Estimates, from a fitted model

Columns: ML-estimated Young's modulus [GPa]; ML-estimated shear modulus [gigapascals]; ML-estimated bulk modulus [GPa]; ML-estimated highest Raman-active frequency [cm-1]
K₃TmNb₃N₇ = 110 45.2 80 870
YbOs₂ = 180 68 210 250
NbPd = 220 77 200 230
Nb₁.₀₇Mn₁.₉₃ = 230 96 170 320
Zr₀.₃Nb₀.₇C = 470 196 270 640
Fe0.93Mn2.07N = 220 86 150 590
LiGaC = 240 109 110 610
Fe₃C₂ = 250 99 210 760
InPdRu₂ = 200 75 200 220
Ti0.44Mo0.48V0.08C0.88N0.12 (Fm-3m) = 430 176 280 820
Cu0.96Ni0.04 = 140 50.0 140 270
H₂V₂C₃N = 200 82 120 2300
Zr₀.₉₄Ca₀.₀₆C₀.₉₆ = 370 156 210 540
TaNbTe = 100 37.7 73 230
MgMn(SiN₂)₂ = 250 100 180 960
ZrTi₂ = 100 36.1 100 220